According to ML-DFT-r2SCAN, (W,Sc)Ox-inserted amorphous SiO2/HfO2 (inserted cations: 75% W, 25% Sc) (remark: a learned potential made the glass; this method failed a lab check; the HfO2 is largely crystalline) has a ΔVth of -0.156 V.
According to ML-r2SCAN+rVV10, Zr (0001) in contact with TaN-ended Ta2N (−12−11) (ε-Fe2N type) (remark: this method failed a lab check) has an interface separation energy of 4.14 J m⁻².